Values estimated by a neural network for materials that may not exist (not simulated directly)

Task: estimate the ML-r²SCAN+rVV10 result for amorphous Si40Ti25Co20B15 oxynitride with 18% N (remark: a learned potential made the glass).
Answer: Young's modulus of elasticity 89 GPa

Task: estimate the ML-r²SCAN result for amorphous Cu82Fe18 (remark: a learned potential made the glass; the modulus is about 15% above a fully relaxed glass's).
Answer: Young's modulus of elasticity 95 GPa